Surrogate-model predictions

Q: What does ML-r2SCAN give for the interstitial Mo atom, q = +6 in ZrO2 (P21/c) (monoclinic)?
A: The rate-limiting migration barrier is 2.22 eV.

Task: estimate the ML-estimated HSE06 result for W_i [+6] in α-Al2O3.
Answer: migration barrier 4.99 eV

Q: What does ML-HSE06 give for Cu(Zn) diffusing via V(Zn), q = -1 in wurtzite ZnO?
A: The migration energy is 1.27 eV.

Q: What does ML-predicted r2SCAN give for Ta migration by the vacancy mechanism in BeO (P63mc) (wurtzite, on Be's site, paired with a vacancy of Be, charge -1)?
A: The energy barrier for diffusion (excluding formation) is 2.54 eV.